Estimates, from a fitted model

Each compound, then its ML-estimated bandgap [eV]
Fm-3m Na0.1Li0.9Br: 7.2
Zn4S3: 2.5
Sn2SrH2O4: 3.0
NiCa2Br2O2: 3.0
Fe2Sc2Sr3S2O5: 1.7
Co6S5Cl2: 1.1
VGaO4: 3.0
BeTe0.92S0.08: 2.8
P21/c Ca2Cr0.7Fe0.3VO6: 1.7
CaBaTeO: 3.2
P63/mmc Cs3Ge: 1.0
BaAg0.1Au1.9O4: 1.9
Mg2InCaN3: 2.3
GaSe0.95S0.05: 2.1
Ga2Ca3Si6S18: 3.6
Ni10Hg2Sb4O13: 1.5